SrMg3Sn2 (space group C2/m, #12) by ML-r²SCAN+rVV10 → cohesive energy (E_coh) 2.78 eV per atom
MgFe9Zn2 (space group P4/mmm, #123) by ML-r2SCAN → product of bulk resistivity and mean free path (ρ0λ) along the optimal axis 11.2 ×10⁻¹⁶ Ω m²
Cr5Ir (space group P63/mmc, #194) by ML-r2SCAN → reflectance (λ = 550 nm) 58.7 %
Pb(SeCN)2 (space group C2/c, #15) by ML-r²SCAN+rVV10 → largest frequency gap in the phonon band structure 1206 cm-1